Surrogate-model predictions

surrogate r²SCAN+rVV10 gives P42/nmc HfO2(001) on I4/mmm OsAl2(001) a work of separation of 1.93 J/m².
surrogate r²SCAN+rVV10 predicts that a V3B2(110)/BaTiF6(01-12) junction (remark: this method failed a lab check: work of separation) has a work of separation of 1.23 J/m².
surrogate r²SCAN+rVV10 predicts that Pm-3m TiRe(100) on P42/mnm V8N(110) has a work of separation of 7.42 J/m².
surrogate r²SCAN+rVV10 predicts that an YIr2(110)/Ba2TiO4(10-1) junction (remark: this method failed a lab check: work of separation) has a work of separation of 1.48 J/m².